Rough figures, taken from calculations and perturbed at random

| Crystal | Symmetry | System | Method | Remark | Result |
|---|---|---|---|---|---|
| monoclinic ZrO2 | - | C on O's site next to Ga on Zr's site | approximate HSE06 | the host may rearrange around C_O(+4) | binding energy associated with C_O(+4) + Ga_Zr(-1) → C_O–Ga_Zr(+3) 2.94 eV |
| beta-Ga2O3 | C2/m | first-neighbour pair formed by an empty O lattice site and a single Ca atom replacing Ga | approximate HSE06 | - | binding energy of the pair in charge state -1 0.62 eV |
| c-Si | - | sulfur atom occupying a silicon site next to a F_i interstitial | approximate HSE06 | - | complex binding energy, S_Si(0) + F_i(+1) → S_Si–F_i(+1) 1.88 eV |
| C | Fd-3m | Si occupying one C site immediately neighbouring one Be atom in place of a host C atom | approximate HSE06 | - | binding energy of the neutral pair 2.7 eV |
| alpha-quartz GeO2 | P3121 | P occupying one Ge site paired with Y occupying one Ge site at nearest-neighbour distance | approximate HSE06 | Y_Ge can rearrange into a lower defect | binding energy (positive if they attract) (P_Ge(+1) + Y_Ge(0) → P_Ge–Y_Ge(+1)) 1.05 eV |
| rutile SnO2 | - | aluminum on the tin site next to indium replacing a tin atom | approximate HSE06 | Al_Sn–In_Sn(+2) can rearrange into a lower defect; the host may rearrange around Al_Sn–In_Sn(+2) | binding energy (Fermi level at the valence band's top) 0.96 eV |
| HfZrO4 | Pc | complex of C substituting for O and Mg at a Hf site, an ordered alloy | approximate HSE06 | - | pair binding energy for a Fermi level at the conduction band's bottom -1 eV |
| cubic Sc2O3 | - | nearest-neighbour configuration of Si at a site normally held by Sc and H at an interstitial site | approximate HSE06 | - | binding energy when E_F lies at the conduction band's bottom -0.57 eV |
| zinc-blende InP | - | Se on P's site next to a vacancy of P | approximate HSE06 | the host may rearrange around Se_P–v_P(0) | binding energy for Se_P(+1) + v_P(-1) → Se_P–v_P(0) 0.13 eV |
| alpha-Ge | - | Ga_Ge-F_i complex | approximate HSE06 | - | binding energy (positive if they attract) (Fermi level at the conduction band's bottom) -0.22 eV |
| wurtzite ZnO | P63mc | Cu_Zn-N_O complex | approximate HSE06 | - | defect-pair binding energy for Cu_Zn(0) + N_O(-1) → Cu_Zn–N_O(-1) 0.47 eV |
| α-SnO | P4/nmm | potassium replacing a tin atom beside potassium in place of one tin atom | approximate HSE06 | - | Fermi-level-dependent binding energy at the valence band's top -0.35 eV |
| InGaZnO4 | P2/m | Hf_In-V_Zn pair, an ordered alloy | approximate HSE06 | the host may rearrange around Hf_In–v_Zn(+2); a lower state of Hf_In–v_Zn(+2) may be missing; the host may rearrange around v_Zn(+1); a lower state of v_Zn(+1) may be missing | binding energy (positive if they attract) (Hf_In(+1) + v_Zn(+1) → Hf_In–v_Zn(+2)) -0.42 eV |
| monoclinic HfO2 | - | Si on Hf's site next to Y on Hf's site | approximate HSE06 | some electrons of Si_Hf–Y_Hf(-3) may be the host's own; some electrons of Si_Hf(-2) may be the host's own | energy lowering upon pairing, Si_Hf(-2) + Y_Hf(-1) → Si_Hf–Y_Hf(-3) -0.3 eV |
| α-quartz SiO2 | P3221 | C replacing an O atom next to P replacing a Si atom | approximate HSE06 | - | fixed-charge binding energy (q = 0) 2.35 eV |
| bixbyite In2O3 | Ia-3 | complex of substitutional F on the O site and Zr at a site normally held by In at nearest-neighbour separation | approximate HSE06 | - | energy released by the reaction F_O(+1) + Zr_In(+1) → F_O–Zr_In(+2) -0.38 eV |
| GaSb-I | - | Te substituting for Sb immediately neighbouring Be at a site normally held by Ga | approximate HSE06 | - | binding energy with pair and constituents neutral 1.11 eV |
| 4H-SiC | - | vanadium incorporated on the silicon sublattice complexed with an interstitial fluorine atom | approximate HSE06 | - | binding energy (positive if they attract) (vanadium_Si(+1) + F_i(-1) → vanadium_Si–F_i(0)) 0.89 eV |
| rhombohedral perovskite LaAlO3 | - | Mg_Al-Si_Al complex | approximate HSE06 | - | complex binding energy with E_F at the valence band's top 0.28 eV |
| wurtzite AlN | P63mc | Zr at a site normally held by Al next to N at an interstitial site | approximate HSE06 | - | complex binding energy, Zr_Al(+1) + N_i(-1) → Zr_Al–N_i(0) 1.66 eV |
| cubic Y2O3 | Ia-3 | F at a site normally held by O directly beside Al on the Y sublattice | approximate HSE06 | - | reaction energy gain for Al_Y(0) + F_O(+1) → Al_Y–F_O(+1) 1.1 eV |
| α-Al2O3 | - | complex of Ge at an Al site and Mg replacing an Al atom | approximate HSE06 | - | complex binding energy, Ge_Al(+1) + Mg_Al(0) → Ge_Al–Mg_Al(+1) 0.41 eV |
| hafnon, HfSiO4 | - | 1NN complex of one N atom in place of a host O atom with the O monovacancy | approximate HSE06 | - | complex binding energy, N_O(-1) + v_O(-2) → N_O–v_O(-3) -0.53 eV |
| MgO | Fm-3m | vacancy left by a missing O atom as a nearest neighbour of the O vacancy | approximate HSE06 | - | pair binding energy at total charge +1 0.5 eV |